Formula & Space group & Method & Largest on-site spin moment (sphere-integrated) [μ_B] \\
\hline
KAg$_2$ScV$_2$O$_8$ & P$\bar{3}$ & ML-r²SCAN+U & 0.87 \\
NiIn$_2$O$_5$ & P$\bar{1}$ & ML-r²SCAN+U & 1.25 \\
La$_2$MnAgP & P4/mmm & ML-DFT (r2SCAN) & 3.34 \\
Ca2CoRh4B4 & Fmmm & ML-DFT (r2SCAN) & 0.52 \\
C$_{16}$H$_{14}$PdN$_4$O$_2$Cr$_2$ & P$\bar{1}$ & ML-r²SCAN+rVV10 & 1.34 \\
Cs$_5$OsO$_6$ & C2/m & ML-DFT (r2SCAN) & 0.35 \\
Sb$_2$Fe$_3$Ir$_2$B$_4$ & Fmmm & ML-DFT (r2SCAN) & 1.84 \\
Hf$_5$V$_{12}$Sn$_2$Mo$_{15}$Ir$_3$ & Pm & ML-DFT (r2SCAN) & 0.66 \\
La$_{18}$Nb$_4$VO$_{46}$ & P$\bar{1}$ & ML-r²SCAN+U & 0.73 \\
Ta$_4$Nb$_7$FeRu$_3$ & R$\bar{3}$m & ML-DFT (r2SCAN) & 2.01 \\
Mg$_3$V$_8$Os$_4$S$_8$O$_{16}$ & Cc & ML-r²SCAN+U & 1.60 \\
Ba$_9$Ca$_3$Tc$_2$Ru$_4$O$_{27}$ & R3m & ML-r²SCAN+U & 1.26 \\
EuMnSbGe & P4/nmm & ML-DFT (r2SCAN) & 6.69 \\
NbMnGa & Amm2 & ML-DFT (r2SCAN) & 3.27 \\
CuScO(PO$_4$) & Pnma & ML-r²SCAN+U & 0.69 \\
CeNi2Sb2 & P4/nmm & ML-DFT (r2SCAN) & 0.95 \\
Eu$_2$Al & Pnma & ML-DFT (r2SCAN) & 6.91 \\
MnGaReAs4RuPt & R3m & ML-DFT (r2SCAN) & 3.59 \\
Ag$_{3}$Al$_{7}$Ce & R$\bar{3}$c & ML-DFT (r2SCAN) & 0.96 \\
PuRhZn & P$\bar{6}$2m & ML-DFT (r2SCAN) & 4.70 \\
Zr$_2$Ga$_2$Fe$_4$Si$_4$O$_{21}$ & C2/c & ML-r²SCAN+U+rVV10 & 4.00 \\
In$_2$FeAl$_3$ & P6$_3$/mmc & ML-DFT (r2SCAN) & 2.09 \\
Y$_2$VO$_5$ & Pnma & ML-r²SCAN+U & 0.71 \\
MnInGaS$_4$ & R3m & ML-r²SCAN+rVV10 & 4.10 \\